Task: estimate the ML-r2SCAN+rVV10 result for a Pt3Sn(111) contact to 1L PtS2.
Answer: unrelaxed separation energy per unit area 1.2 J m⁻²

Task: estimate the ML-r2SCAN+rVV10 result for an Au(100) contact to 1L Bi2Se3.
Answer: unrelaxed separation energy per unit area 0.8 J m⁻²

Task: estimate the ML model of a learned potential result for amorphous Mg29.7Si14.6O49N6.7.
Answer: ρ_mass 2.8 g/cm³

Task: estimate the ML-r2SCAN+rVV10 result for SrCaLaBiO6 [P-1, triclinic].
Answer: formation energy -2.7 eV per atom

Task: estimate the ML model of the study of a defect (r2SCAN, against HSE06's band edges) result for a Zn_i center in Ca2LaPaBi4 [P2/m, monoclinic] (remark: further charges may be stable).
Answer: ΔE_f of the defect at midgap under optimal growth conditions for its formation 1.2 eV

Q: What does ML-r2SCAN+rVV10 give for the Ga2Se3(010) [Cc]/HfO2(101) [P4_2/nmc] interface (remark: this method failed a lab check)?
A: The W_sep is 0.8 J m⁻².

Q: What does an ML model of a dielectric-dependent hybrid+SOC give for the AgTa0.25Nb0.75O3/Ba0.5Ca0.5Sn0.25Ge0.75O3 heterojunction, (001) orientation, at the in-plane lattice constant of BiInO3 (remark: this method failed a lab check)?
A: The valence-band edge of the first layer above that of the second layer is 0.7 eV.

Q: What does ML-r2SCAN+rVV10 give for the La2O3(110) [Ia-3]/MgF2(100) [P4_2/mnm] interface (remark: this method failed a lab check)?
A: The W_sep is 0.7 J m⁻².

Task: estimate the ML-r2SCAN+rVV10 with HSE06 band edges result for Na2Se(111) [Fm-3m] on top of AlGaAs2(100) [P-4m2] [zincblende (110)].
Answer: valence-band edge of the film above that of the substrate -0.2 eV

Q: What does ML-r²SCAN give for Ba10Sr2Ca3F30 [C2/m, monoclinic]?
A: The predicted VBM–CBM gap is 7.3 eV.

Task: estimate the ML-r2SCAN+rVV10 result for amorphous Si24H22N54 at 2.561 g/cm³ (remark: a learned potential made the glass).
Answer: formation energy per atom (E_form) -0.9 eV per atom

Q: What does ML-r²SCAN give for Sr9Al6Sn12Pt8 [Fmm2, orthorhombic]?
A: The formation energy is -0.8 eV per atom.

Q: What does ML-r²SCAN give for LiInSeS (010) [Cc, monoclinic] (from the bulk band edges)?
A: The ionization potential is 6.3 eV.

Task: estimate the ML-r²SCAN result for CdAl4As4S [I4, tetragonal] (temperature: 300).
Answer: r2SCAN-BTE orientationally averaged lattice thermal conductivity at 300 K in the isotopically pure limit 13 W m⁻¹ K⁻¹

Task: estimate the ML-r²SCAN result for LiAsGa4·H2Ga [P-1, triclinic].
Answer: ε_s 19

Q: What does ML-r2SCAN+rVV10 give for a Ti3C2Cl2 contact to 1L MoSSe (Se side down)?
A: The unrelaxed separation energy per unit area is 0.3 J m⁻².